ScNi4GaAl2 (R-3m); ML-DFT (r2SCAN); interband ε2 (5 eV): 9.2
Ba7Gd2Al2Te4O21 (Pna2_1, #33); ML-DFT (r2SCAN); elastic constant (C33): 136 GPa
NiPS4 (P-1, #2); ML-r²SCAN+rVV10; gap slope with pressure: -99 meV/GPa
Ba2PdRu4Ge3 (P-4m2, #115); ML-DFT (r2SCAN); reflectance (633 nm): 50.0 %